Output of a DFT surrogate

## Ni3Mo/amorphous HfO2, with 4.5 interfacial O atoms per nm²
ML-r2SCAN meta-GGA results
remark: a learned potential made the glass
unrelaxed work of separation: 2.84 J/m²

## crystalline Hf3TiC4/amorphous Al2O3, with 4.5 interfacial O atoms per nm²
ML-r2SCAN meta-GGA results
remark: a learned potential made the glass
unrelaxed work of separation: 2.93 J/m²

## Ca3Au/amorphous HfO2
ML-r2SCAN meta-GGA results
remark: a learned potential made the glass
unrelaxed work of separation: 2.62 J/m²

## crystalline TaTiN2/amorphous HfO2, with 2 interfacial O atoms per nm²
ML-r2SCAN meta-GGA results
remark: a learned potential made the glass
unrelaxed work of separation: 3.55 J/m²

## largely disordered HfSr/amorphous ZrO2
ML-r2SCAN meta-GGA results
remark: a learned potential made the glass
unrelaxed work of separation: 4.09 J/m²

## crystalline TaAlN2/amorphous Al2O3
ML-r2SCAN meta-GGA results
remark: a learned potential made the glass
unrelaxed work of separation: 2.26 J/m²

## BeNi/amorphous SiO2
ML-r2SCAN meta-GGA results
remark: a learned potential made the glass
unrelaxed work of separation: 1.32 J/m²

## ScHf/amorphous ZrO2, with 7 interfacial O atoms per nm²
ML-r2SCAN meta-GGA results
remark: a learned potential made the glass
unrelaxed work of separation: 3.90 J/m²

## crystalline MoTc/amorphous HfO2, with 4.5 interfacial O atoms per nm²
ML-r2SCAN meta-GGA results
remark: a learned potential made the glass
unrelaxed work of separation: 2.81 J/m²

## crystalline NbWC2/amorphous Al2O3
ML-r2SCAN meta-GGA results
remark: a learned potential made the glass
unrelaxed work of separation: 1.10 J/m²

## crystalline Mo3WC4/amorphous Al2O3
ML-r2SCAN meta-GGA results
remark: a learned potential made the glass
unrelaxed work of separation: 0.88 J/m²

## Mo3Mn on amorphous ZrO2
ML-r2SCAN meta-GGA results
remark: a learned potential made the glass
unrelaxed work of separation: 2.99 J/m²

## Ir3Pb/amorphous HfO2, with 4.5 interfacial O atoms per nm²
ML-r2SCAN meta-GGA results
remark: a learned potential made the glass
unrelaxed work of separation: 1.85 J/m²

## MoTa/amorphous ZrO2
ML-r2SCAN meta-GGA results
remark: a learned potential made the glass
unrelaxed work of separation: 3.28 J/m²

## CuTi/amorphous SiO2
ML-r2SCAN meta-GGA results
remark: a learned potential made the glass
unrelaxed work of separation: 1.96 J/m²

## crystalline AlZrN2 on amorphous Al2O3
ML-r2SCAN meta-GGA results
remark: a learned potential made the glass
unrelaxed work of separation: 2.38 J/m²

## Pb3Si/amorphous Al2O3, with 7 interfacial O atoms per nm²
ML-r2SCAN meta-GGA results
remark: a learned potential made the glass
unrelaxed work of separation: 2.35 J/m²

## crystalline OsRu/amorphous ZrO2, with 2 interfacial O atoms per nm²
ML-r2SCAN meta-GGA results
remark: a learned potential made the glass
unrelaxed work of separation: 1.87 J/m²

## CuFe/amorphous ZrO2
ML-r2SCAN meta-GGA results
remark: a learned potential made the glass
unrelaxed work of separation: 1.33 J/m²

## Y3Pd/amorphous ZrO2
ML-r2SCAN meta-GGA results
remark: a learned potential made the glass
unrelaxed work of separation: 4.43 J/m²

## crystalline Mo3AlN4/amorphous ZrO2, with 2 interfacial O atoms per nm²
ML-r2SCAN meta-GGA results
remark: a learned potential made the glass
unrelaxed work of separation: 3.66 J/m²

## CdNi on amorphous ZrO2
ML-r2SCAN meta-GGA results
remark: a learned potential made the glass
unrelaxed work of separation: 0.67 J/m²

## largely disordered Tl3Ti/amorphous Al2O3, with 7 interfacial O atoms per nm²
ML-r2SCAN meta-GGA results
remark: a learned potential made the glass
unrelaxed work of separation: 2.43 J/m²